Calculated results with some random noise added

## low quartz (SiO2), As on Si's site next to Zr on Si's site
approximate HSE06 results
binding energy (positive if they attract) (As_Si(+1) + Zr_Si(0) → As_Si–Zr_Si(+1)): 0.07 eV

## C in Fd-3m, Al on C's site next to Si on C's site
approximate HSE06 results
complex binding energy, Al_C(-1) + Si_C(0) + 2 e⁻ → Al_C–Si_C(-3): -3.6 eV

## zinc-blende GaAs, Be_Ga-Ga_As pair
approximate HSE06 results
binding energy (attraction positive) for Be_Ga(-1) + Ga_As(+1) → Be_Ga–Ga_As(0): 0.03 eV

## α-Al2O3, Si on Al's site next to interstitial H
approximate HSE06 results
E_B (neutral): 3.26 eV

## 4H-SiC, extra, interstitial F atom beside As at a Si site
approximate HSE06 results
binding energy (positive if they attract) (As_Si(+1) + F_i(-1) → As_Si–F_i(0)): 0.25 eV

## A-type La2O3, Sr_La-V_La pair
approximate HSE06 results
remark: Sr_La–v_La(+1) can rearrange into a lower defect; the host may rearrange around Sr_La–v_La(+1); a lower state of Sr_La–v_La(+1) may be missing; the host may rearrange around Sr_La(+1); the host may rearrange around v_La(0)
pair binding energy (Sr_La(+1) + v_La(0) → Sr_La–v_La(+1)): 1.5 eV

## Hf0.5Zr0.5O2 in hafnia's polar orthorhombic form, with Hf and Zr in alternate (001) planes, complex of Si occupying one Hf site and a vacancy left by a missing O atom at nearest-neighbour separation
approximate HSE06 results
energy lowering upon pairing, Si_Hf(0) + v_O(+2) → Si_Hf–v_O(+2): 1.7 eV

## β-Si3N4, interstitial O next to interstitial O
approximate HSE06 results
remark: O_i–O_i can rearrange into a lower defect
energy gain upon O_i(-1) + O_i(0) → O_i–O_i(-1): 1.8 eV

## molybdenite (MoS2) in P63/mmc, nearest-neighbour configuration of C at a site normally held by S and a single C atom replacing S
approximate HSE06 results
complex binding energy, C_S(-1) + C_S(-1) → C_S–C_S(-2): 0.74 eV

## monoclinic HfO2, single La atom replacing Hf immediately neighbouring the F-on-O substitution
approximate HSE06 results
complex binding energy with E_F at mid-gap: 0.5 eV

## h-BN, 1NN complex of the Mg-on-B substitution with the V_N defect
approximate HSE06 results
energy gain upon Mg_B(-1) + v_N(0) → Mg_B–v_N(-1): 3.32 eV

## wurtzite GaN in P63mc, Li_Ga-F_i complex
approximate HSE06 results
remark: Li_Ga–F_i(+1) can rearrange into a lower defect; Li_Ga–F_i can rearrange into a lower defect; F_i can rearrange into a lower defect
energy gain upon Li_Ga(0) + F_i(+1) → Li_Ga–F_i(+1): 2.23 eV